Machine-learning estimates, not calculations

Compound & Symmetry & System & Theory & Result \\
\hline
4H-carborundum & - & (K$_\text{i}$–F$_\text{C}$) defect complex & estimated HSE06 hybrid DFT & binding energy (positive if they attract) (F_C(+3) + K_i(+1) → F_C–K_i(+4)) -1.08 eV \\
monoclinic hafnium(IV) oxide & - & (Sr$_\text{Hf}$–P$_\text{Hf}$) defect complex & surrogate HSE06 hybrid DFT & binding energy (positive if they attract) (P_Hf(-1) + Sr_Hf(-2) → P_Hf–Sr_Hf(-3)) 0.24 eV \\
ordered Hf$_{0.5}$Zr$_{0.5}$O$_2$ & Pc, No. 7 & (Na$_\text{i}$–Ti$_\text{Hf}$) defect complex, modeled as an ordered alloy & estimated HSE06 hybrid DFT & binding energy (positive if they attract) (Ti_Hf(0) + Na_i(+1) → Ti_Hf–Na_i(+1)) 0.35 eV \\